Machine-learning estimates, not calculations

crystal; space group; system; theory; Eb for I_O³⁺ + Cᵢ⁴⁺ -> (I_O–Cᵢ)⁷⁺ (positive if bound) [eV]
monoclinic HfO₂; P2₁/c; (I_O–Cᵢ) defect complex; ML-predicted HSE; -1.83